Machine-learning estimates for possibly hypothetical materials:

Cu2B2SeS3 in C2 was studied in ML-r2SCAN+rVV10, where its shear modulus equals 66 GPa. Within an ML model of a dielectric-dependent hybrid+SOC, the interface of BaZrO3 with SrxPb1−xHfO3 (x = 0.5) grown on SrTiO3(001) (remark: this method failed a lab check) is found to have an electron barrier from the first layer into the second of -0.08 eV. Li15Al3Si2O16 in P-1 was studied in ML-DFT-r2SCAN, where its hole mass equals 9.7 m_e. Within ML-DFT-r2SCAN, Ca17LaCoTi6Ge2O36 in I4mm is found to have an electronic permittivity by r2SCAN of 4.54. BC3OH4I in P-1 was studied in ML-DFT-HSE06, where its electronic permittivity equals 2.97. Within ML-DFT-r2SCAN, Ac7V3W4O30 in P-1 is found to have a predicted band gap of 3.40 eV. Within ML-r2SCAN with HSE06's shift, amorphous Se0.7Te0.3 (remark: a learned potential made the glass; this method failed a lab check) is found to have a predicted Tauc gap of 0.94 eV. amorphous Al0.38Ti0.35Ta0.27O1.945 was studied in ML-r2SCAN+rVV10 (remark: a learned potential made the glass), where its formation energy equals -3.18 eV/atom. La(Y) in Y3ONS2 in C2/m (Δμ at the growth limit of lowest defect ΔHf) was studied in ML-r2SCAN with HSE06 band edges (remark: further charges may be stable), where its formation energy with Fermi level in mid gap equals 0.62 eV. single-layer h-BN/TaS2 was studied in ML-r2SCAN+rVV10 with HSE06 band edges (remark: this method failed a lab check), where its electron barrier equals 3.99 eV. Te(N) in Ba2ZnN2 in I4/mmm (Δμ at the growth limit of lowest defect ΔHf) was studied in ML-r2SCAN with HSE06 band edges (remark: further charges may be stable), where its formation energy with Fermi level in mid gap equals 2.53 eV. Within ML-r2SCAN+rVV10, UTeS5 in Pm-3n is found to have a mean electron mass of 6.3 electron masses.